| Compound | Method | Remark | Static dielectric constant |
|---|---|---|---|
| amorphous La0.9Hf0.05Ba0.05O1.5 | ML-DFT-r2SCAN | a learned potential made the glass | 25.8 |
| amorphous Si44W8Se48 | ML-DFT-r2SCAN | a learned potential made the glass | 8.5 |
| amorphous Si0.45Ge0.44Ca0.11O1.89 | ML-DFT-r2SCAN | a learned potential made the glass | 5.80 |
| amorphous N54Si34Ti12 oxide | ML-DFT-r2SCAN | a learned potential made the glass | 6.89 |
| amorphous Nb0.7Ti0.18Ta0.12O2.41 | ML-DFT-r2SCAN | a learned potential made the glass | 24.7 |
| amorphous Ti0.67La0.33O1.835 | ML-DFT-r2SCAN | a learned potential made the glass | 27.3 |
| amorphous Si45Ca32C23 oxynitride with 13% N | ML-DFT-r2SCAN | a learned potential made the glass | 7.8 |
| amorphous Ta0.55Hf0.23Ti0.22O2.275 | ML-DFT-r2SCAN | a learned potential made the glass | 20.1 |
| amorphous As32Ga22K9Se37 | ML-DFT-r2SCAN | a learned potential made the glass | 13.1 |
| amorphous Ge38Se31Si31 | ML-DFT-r2SCAN | a learned potential made the glass | 15.0 |
| amorphous Zr0.66Hf0.28Ba0.06O1.94 | ML-DFT-r2SCAN | a learned potential made the glass | 21.6 |
| amorphous Al0.6La0.2Y0.15Hf0.05OxNy (N/(N+O) = 0.15) | ML-DFT-r2SCAN | a learned potential made the glass | 14.6 |